These notes report only estimates from a machine-learned model of what the named methods would give, not calculations or measurements. Some random noise has been added.

The binding energy of the added interstitial that ML-HSE06 assigns to the Co interstitial trapped by a single Se2V defect in Si (Fd-3m) (remark: all defects neutral) is about 2.46 eV.
At the ML-r2SCAN level, the interfacial dopant segregation energy for substitutional Te located at the Si(111)/Ru boundary (remark: an idealized interface) is about -1.8 eV.
When a complex of the F_i defect and a single Ti interstitial at nearest-neighbour separation in monoclinic HfO2 is treated with ML-HSE06, the pair stabilization energy (energy saved by combining two neutral defects into a neutral complex) is 4.9 eV.
Using ML-r2SCAN, we find that the bulk-to-interface segregation energy for the H interstitial at the Ge(001) face beneath a layer of Bi (remark: an idealized interface) is about -0.7 eV.
In ML-HSE06, the neutral-pair binding energy associated with the N interstitial in the first coordination shell of Cu at an interstitial site in SiC (F-43m) is about 2.21 eV.
For an extra Fe atom between lattice sites and Ag occupying one W site on neighbouring sites in WSe2 (P63/mmc), the ML-HSE06 pair stabilization energy (energy saved by combining two neutral defects into a neutral complex) is 3.2 eV.
The value we adopt for the ML-r2SCAN segregation energy (energy change on moving the dopant from inside the semiconductor to its most stable interface site) of an extra F atom between lattice sites located at the Si(111)/Mo3Si boundary (remark: an idealized interface) is -0.8 eV.
With exchange and correlation described by ML-HSE06, the binding energy (energy released when two neutral defects form a neutral pair) for C at a site normally held by Ge with one Cr atom in place of a host Si atom as its nearest neighbour in SiGe, ordered as zinc blende (the real alloy is random) is 1.23 eV.
Here the separation energy per unit area (after relaxation, impurity kept on the side that minimizes the energy) for the Ni(111)/rutile-type IrO2(110) interface after the addition of 8.8 atoms/nm² of Ti (remark: not checked against measurements) is given by ML-r2SCAN as about 2.6 J/m2.
The ML-r2SCAN segregation energy (best interface site versus semiconductor bulk, negative values favour pile-up) for an extra H atom between lattice sites at the junction of PtGe and Si(001) (remark: an idealized interface) is -1.0 eV.
Method: ML-r2SCAN; property: impurity-modified work of separation; structure: the Al(111)/HfSi2(101) (C49 structure) boundary decorated with 2.0 O atoms per square nanometre (remark: not checked against measurements); value: about 1.72 J/m2.
